Machine-learning estimates for real and hypothetical materials:

ML-r²SCAN+rVV10 run on orthorhombic Ag₂LuO₄ (space group Cccm) finished: plasma frequency ω_p = 2.33 eV
ML-r²SCAN+rVV10 run on rhombohedral La₉ScAl₄S₂₁ (space group R3) finished: enthalpy of formation = -2.18 eV per atom
ML-r2SCAN meta-GGA run on rhombohedral LiLu(CO₃)₂ (space group R3̄) finished: hole effective mass m_p* = 3.5 m_0
ML-r2SCAN meta-GGA run on rhombohedral Y₂SF₄ (space group R3̄m) finished: effective mass of electrons = 1.28 m_0
ML-r2SCAN meta-GGA run on crystalline NbOsC₂–a-ZrO₂ interface (remark: a learned potential made the glass) finished: ideal work of separation with unrelaxed surfaces = 1.65 J m⁻²
ML-r2SCAN meta-GGA run on Sc3CoAg2 (space group Cmmm) finished: enthalpy of formation = -0.25 eV per atom
ML-r²SCAN+rVV10 run on VS₂/monolayer PtTe₂ finished: work of separation without relaxation = 0.34 J m⁻²
ML-r2SCAN meta-GGA run on (111) orthorhombic NbPt surface (space group Pmma) finished: E_vac − E_F = 4.48 eV